{"compound": "Ti9Al2SiNi20Ge3", "space_group": "R-3m, #166", "method": "ML-r2SCAN, from the Fermi surface", "average Drude plasma frequency [eV]": 1.97}
{"compound": "GaCu2Mg2", "space_group": "Immm, #71", "method": "ML-r2SCAN", "Drude plasma energy ħΩ_p [eV]": 6.80}
{"compound": "AuPtBa4", "space_group": "P4/mmm, #123", "method": "ML-r2SCAN", "Drude plasma energy ħΩ_p [eV]": 2.78}
{"compound": "GaPd2Y2", "space_group": "I-4m2, #119", "method": "ML-r2SCAN", "Drude plasma energy ħΩ_p [eV]": 3.46}